ZrSi₂(010) covered by MoSe₂(0001) by ML-r²SCAN+rVV10 → shortest nearest-neighbor distance across the interface 2.74 angstrom
Ba6Sr2Ca in C2/m, neutral Ca vacancy, Ca-rich by ML-r²SCAN → ΔM_tot 0.03 μB
AlCaGa₁₂LaNp₂Sr in P-1 by ML-r²SCAN+U → vibrational Helmholtz energy A_vib at 600 K -190 meV atom⁻¹
NaHF₂(01-12) contacted by W₂C(010) by ML-r²SCAN+rVV10 with HSE06 band edges (remark: this method failed a lab check) → EF − Ev at the interface 7.28 eV